Estimates, from a fitted model

For each compound: ML-estimated volume per atom [Å³]; ML-estimated formation enthalpy [eV per atom]; ML-estimated thermal conductivity [W/(m K)]; ML-estimated highest Γ-point phonon frequency [cm⁻¹]; ML-estimated polycrystalline shear modulus [GPa]
CuH10C4S2ClAs2, 12.61, -0.08, 1.62, 3100, 7.2
As1 Dy1 In3 P1 Te3, 29.0, -0.70, 0.99, 280, 20.6
H4C8Cl2OF4, 12.58, -0.50, 1.85, 3200, 3.78
SnCo2.7Al0.3, 13.14, -0.10, 15.4, 330, 65
PrBi8SbI9 (P21/c), 39.6, -0.51, 0.327, 150, 8.7
B4 H20 N4 Na2 Sc1, 9.11, -0.37, 1.96, 2900, 11.0
B1 Ba2 In1 S4 Te1, 27.4, -1.40, 0.70, 890, 16.6
Li3Gd3Te1.6W0.4O12 (Ia-3d), 12.13, -2.65, 2.15, 780, 63
Be13 Mn1, 8.36, -0.07, 41.1, 810, 127
Ba1 S4 Sc2, 22.8, -2.31, 2.03, 370, 37.8
Y11Fe4 (P-1), 26.2, -0.05, 1.56, 190, 23.3
Rb4CuSe4Cl2, 31.8, -1.24, 0.58, 300, 8.6
Ag2 Fe1 O8 P2 Rb1, 13.19, -1.95, 1.50, 1100, 35.6
CuH9Eu4SCl, 13.85, -0.93, 2.39, 1400, 25.5
Ca1 Cu2 O8 P2, 11.81, -2.29, 3.21, 1200, 39.3
PbP2H18C6F4, 10.24, -0.45, 1.18, 3200, 5.5